Estimates for ideal, clean interfaces

Q: What does surrogate r2SCAN+rVV10 give for a film of cubic SrZrO₃ (110) on AgGaSe₂ (101)?
A: The work of interfacial separation is 0.88 J m⁻².

Q: What does surrogate r2SCAN+rVV10 give for a film of MgPd (100) on RbBr (110) (remark: this method failed a lab check: work of separation)?
A: The work of interfacial separation is 0.57 J m⁻².